Surrogate-model predictions

Within estimated r2SCAN+rVV10, orthorhombic NiSi(001) grown on rhombohedral Ni$_3$Se$_2$(01$\bar{1}$2) is found to have a W$_{sep}$ of 2.11 J/m2. Within estimated r2SCAN+rVV10, orthorhombic PtGe(001) grown on hexagonal Co(10$\bar{1}$1) is found to have a W$_{sep}$ of 3.05 J/m2. Within estimated r2SCAN+rVV10, orthorhombic CaTi$_2$O$_4$(001) grown on cubic FeNi$_3$(111) is found to have a W$_{sep}$ of 2.56 J/m2. trigonal Co$_2$AlSi$_2$(0001) grown on rhombohedral YOF(0001) was studied in estimated r2SCAN+rVV10 (remark: this method failed a lab check: work of separation), where its W$_{sep}$ equals 0.58 J/m2. Within estimated r2SCAN+rVV10, tetragonal NbPd$_3$(101) grown on cubic MgAu(111) is found to have a W$_{sep}$ of 3.13 J/m2. Within estimated r2SCAN+rVV10, orthorhombic MgSiN$_2$(010) grown on orthorhombic LaGaO$_3$(110) is found to have a W$_{sep}$ of 1.81 J/m2. Within estimated r2SCAN+rVV10, Pm-3m ScAl3(100) on I4/mmm TiGa3(001) is found to have a W$_{sep}$ of 2.94 J/m2. Pm-3m PrHg(111) on P-6m2 WC(10-10) was studied in estimated r2SCAN+rVV10, where its W$_{sep}$ equals 2.88 J/m2. Within estimated r2SCAN+rVV10, bcc Nb(110) grown on rhombohedral Sr$_2$NBr(10$\bar{1}$4) (remark: this method failed a lab check: work of separation) is found to have a W$_{sep}$ of 1.24 J/m2. bcc V(100) grown on tetragonal AlInP$_2$(100) [zincblende (110)] was studied in estimated r2SCAN+rVV10 (remark: this method failed a lab check: work of separation), where its W$_{sep}$ equals 3.22 J/m2. Cmcm ZrSi2(010) on Pm-3m NdCd(100) was studied in estimated r2SCAN+rVV10, where its W$_{sep}$ equals 3.81 J/m2. C15 PrMg$_2$(111) grown on C15 ZrW$_2$(111) was studied in estimated r2SCAN+rVV10, where its W$_{sep}$ equals 3.34 J/m2. rock-salt TbAs(100) grown on tetragonal HfO$_2$(101) was studied in estimated r2SCAN+rVV10 (remark: this method failed a lab check: work of separation), where its W$_{sep}$ equals 0.8 J/m2. Within estimated r2SCAN+rVV10, fcc Au(100) grown on orthorhombic PdGe(011) is found to have a W$_{sep}$ of 2.25 J/m2. cubic ZrRh$_3$(111) grown on trigonal La$_2$O$_2$S(0001) was studied in estimated r2SCAN+rVV10 (remark: this method failed a lab check: work of separation), where its W$_{sep}$ equals 1.55 J/m2. cubic Co$_2$MnSi(111) grown on cubic LaCd(110) was studied in estimated r2SCAN+rVV10, where its W$_{sep}$ equals 3.12 J/m2.